Neural-network predictions for known or invented materials (not calculations)

## TaN(110) contact to PdSe2 monolayer
ML-r2SCAN+rVV10 with HSE06 band edges results
remark: this method failed a lab check
Ec − EF at the interface: 1.19 eV